Values estimated by a neural network (not first-principles results).

We ran ML-r2SCAN+rVV10 on a-Si$_{0.77}$Mg$_{0.18}$B$_{0.05}$O$_{0.12}$N$_{1.11}$ (remark: a learned potential made the glass) and found that its formation energy is -1.27 eV/atom.
When a-Ta$_{2}$O$_{5}$-La$_{2}$O$_{3}$ (molar ratio 93:7) is calculated with ML-r2SCAN+rVV10 (remark: a learned potential made the glass), the formation energy is -3.08 eV/atom.
When a-Zr$_{76}$H$_{24}$ (density 2.601 g/cm³) is calculated with ML-r2SCAN+rVV10 (remark: a learned potential made the glass), the formation energy is -0.06 eV/atom.
We ran ML-r2SCAN+rVV10 on a-Si$_{42}$P$_{20}$N$_{19}$H$_{19}$ (density 2.278 g/cm³) (remark: a learned potential made the glass) and found that its formation energy is -0.26 eV/atom.
We ran ML-r2SCAN+rVV10 on a-Mg$_{0.62}$Si$_{0.38}$O$_{1.04}$N$_{0.23}$ (remark: a learned potential made the glass) and found that its formation energy is -2.63 eV/atom.
When Co$_{72}$Si$_{20}$B$_{8}$ metallic glass is calculated with ML-r2SCAN (remark: a learned potential made the glass), the formation energy is -0.08 eV/atom.
We ran ML-r2SCAN+rVV10 on a-Si$_{0.66}$N$_{0.2}$H$_{0.14}$ (density 2.103 g/cm³) (remark: a learned potential made the glass) and found that its formation energy is -0.16 eV/atom.
When amorphous Ta65Ge20Al15 oxide is calculated with ML-r2SCAN+rVV10 (remark: a learned potential made the glass), the formation energy is -2.80 eV/atom.
When a-Si$_{0.58}$K$_{0.42}$O$_{0.42}$N$_{0.63}$ is calculated with ML-r2SCAN+rVV10 (remark: a learned potential made the glass), the formation energy is -1.67 eV/atom.
When amorphous Si72P20W8 is calculated with ML-r2SCAN (remark: a learned potential made the glass), the formation energy is 0.19 eV/atom.
When a-Te$_{63}$As$_{30}$W$_{7}$ is calculated with ML-r2SCAN+rVV10 (remark: a learned potential made the glass), the formation energy is 0.08 eV/atom.
We ran ML-r2SCAN on amorphous Co65Ti35 (remark: a learned potential made the glass) and found that its formation energy is -0.11 eV/atom.
When a-S$_{28}$Te$_{26}$Zr$_{25}$Sb$_{21}$ is calculated with ML-r2SCAN+rVV10 (remark: a learned potential made the glass), the formation energy is -0.66 eV/atom.
We ran ML-r2SCAN+rVV10 on a-ZrO$_{2}$-WO$_{3}$-Ga$_{2}$O$_{3}$-SnO$_{2}$ (molar ratio 58.2:29.6:5.8:6.3) (remark: a learned potential made the glass) and found that its formation energy is -2.91 eV/atom.
We ran ML-r2SCAN on W$_{72}$Ti$_{15}$Cu$_{13}$ metallic glass (remark: a learned potential made the glass) and found that its formation energy is 0.35 eV/atom.
When Fe$_{74}$B$_{14}$P$_{12}$ metallic glass is calculated with ML-r2SCAN (remark: a learned potential made the glass), the formation energy is -0.06 eV/atom.
When a-TeO$_{2}$-ZnO-SiO$_{2}$-GeO$_{2}$ (molar ratio 56:23:16:5) is calculated with ML-r2SCAN+rVV10 (remark: a learned potential made the glass), the formation energy is -1.53 eV/atom.
When a-Mg$_{0.39}$B$_{0.31}$Al$_{0.3}$O$_{0.29}$N$_{0.68}$ is calculated with ML-r2SCAN+rVV10 (remark: a learned potential made the glass), the formation energy is -1.68 eV/atom.
When a-In$_{2}$O$_{3}$-SnO$_{2}$ (33.3 mol% SnO$_{2}$, balance In$_{2}$O$_{3}$) is calculated with ML-r2SCAN+rVV10 (remark: a learned potential made the glass), the formation energy is -1.77 eV/atom.
When amorphous SnO$_{2}$-doped HfO$_{2}$ (3 mol% SnO$_{2}$) is calculated with ML-r2SCAN+rVV10 (remark: a learned potential made the glass), the formation energy is -3.67 eV/atom.
When a-B$_{2}$O$_{3}$-GeO$_{2}$ (molar ratio 38.9:61.1) is calculated with ML-r2SCAN+rVV10 (remark: a learned potential made the glass), the formation energy is -2.15 eV/atom.
We ran ML-r2SCAN on a-N$_{50}$Zr$_{50}$ (remark: a learned potential made the glass) and found that its formation energy is -1.57 eV/atom.
We ran ML-r2SCAN+rVV10 on a-Se$_{60}$Te$_{27}$As$_{13}$ (remark: a learned potential made the glass) and found that its formation energy is 0.07 eV/atom.
We ran ML-r2SCAN+rVV10 on a-S$_{62}$Ge$_{21}$Se$_{17}$ (remark: a learned potential made the glass) and found that its formation energy is -0.13 eV/atom.